{"compound": "Nd3Si2O8Br", "space_group": "C2/c, monoclinic", "system": "at a temperature of 300 K", "method": "ML-r²SCAN", "percentage of κ_lat carried by phonon coherences": 23.3}
{"compound": "Al2SiTe", "space_group": "I-42d", "system": "Mg on Al's site, in the growth that favours it most", "method": "ML-r2SCAN+rVV10 with HSE06 band edges", "remark": "further charges may be stable", "energy of formation for net charge 0 with the electron chemical potential at the VBM [eV]": 1.82}
{"compound": "CrRuB4", "space_group": "Pmma, orthorhombic", "method": "ML-r²SCAN", "smallest eigenvalue of the unscreened plasma frequency tensor [eV]": 2.45}
{"compound": "Fe3CuGa4", "space_group": "I4/mmm, tetragonal", "method": "ML-r²SCAN", "D(E_F) [per eV per atom]": 0.380}
{"compound": "BaSrSi5C2", "space_group": "Pnma, orthorhombic", "method": "ML-r²SCAN", "ω_LO,max at Γ [cm⁻¹]": 888}
{"compound": "CrZnGa", "space_group": "P3m1", "method": "ML-r²SCAN", "maximum plasma energy ħω_p [eV]": 3.44}
{"compound": "cubic ZnAl2O4(100) deposited on hexagonal CuAlO2(10-10)", "method": "ML-r2SCAN+rVV10 with HSE06 band edges", "band offset CBM(ZnAl2O4) − CBM(CuAlO2) [eV]": -0.04}
{"compound": "NaHf3Nb3N8", "space_group": "P3m1, trigonal", "method": "ML-r²SCAN", "ρλ along the worst axis [×10⁻¹⁶ Ω m²]": 234}